Surrogate-model predictions

ML-estimated HSE06 predicts that interstitially diffusing Mg [0] in SiC (P63mc) (4H) has a migration barrier of 2.13 eV.
ML-predicted HSE06 predicts that W on In moving with a neighbouring V_In in the 0 charge state in bixbyite In2O3 has a hopping barrier for long-range diffusion of 3.13 eV.